Estimates for ideal, clean interfaces

With ML-predicted r2SCAN+rVV10, we obtain for tetragonal CdZnTe$_{2}$(112) [zincblende (110)] on tetragonal Nd$_{2}$O$_{2}$Te(103) a work of separation of 0.56 J/m². Calculations on Fd-3m LuIr2(100) on P-43m Cu3VS4(100) with ML-predicted r2SCAN+rVV10 (remark: this method failed a lab check: work of separation) yield a work of separation of 2.25 J/m². Calculations on CsCl-type YAg(111) on hexagonal MoC(11$\bar{2}$0) with ML-predicted r2SCAN+rVV10 yield a work of separation of 2.9 J/m². With ML-predicted r2SCAN+rVV10, we obtain for I41/amd YSi2(001) on Fm-3m NdS(100) a work of separation of 1.44 J/m². Calculations on the Sb(0001)/molybdenum disilicide-structured WSi$_{2}$(110) interface with ML-predicted r2SCAN+rVV10 (remark: this method has passed no lab check, and failed one on pairs that react) yield a work of separation of 1.46 J/m². With ML-predicted r2SCAN+rVV10, we obtain for CrSi2-type TaGe$_{2}$(10$\bar{1}$0) on orthorhombic AgCuS(010) (remark: this method failed a lab check: work of separation) a work of separation of 1.84 J/m². Calculations on P63/mmc Ti(10-11) on C2/c SnNb2O6(100) with ML-predicted r2SCAN+rVV10 (remark: this method failed a lab check: work of separation) yield a work of separation of 2.52 J/m². Calculations on trigonal Co$_{2}$AlSi$_{2}$(11$\bar{2}$0) on ε-Cu$_{15}$Si$_{4}$(110) with ML-predicted r2SCAN+rVV10 yield a work of separation of 3.13 J/m². Calculations on tetragonal PdHg(110) on A15 Nb$_{3}$Te(111) with ML-predicted r2SCAN+rVV10 yield a work of separation of 2.8 J/m². With ML-predicted r2SCAN+rVV10, we obtain for stannite-type Cu$_{2}$CdSnTe$_{4}$(001) on SiC(100) (F$\bar{4}$3m) a work of separation of 2.57 J/m². Calculations on orthorhombic PtSi(100) on D019 Ti$_{3}$Al(10$\bar{1}$0) with ML-predicted r2SCAN+rVV10 yield a work of separation of 4.01 J/m². With ML-predicted r2SCAN+rVV10, we obtain for P4/mbm Mo3B2(100) on Fm-3m Au(111) a work of separation of 3.23 J/m².